Values estimated by a neural network for possibly hypothetical materials:

- V4SbS8 (#36), (010) facet: ML-r2SCAN surface formation energy 0.2 J m⁻²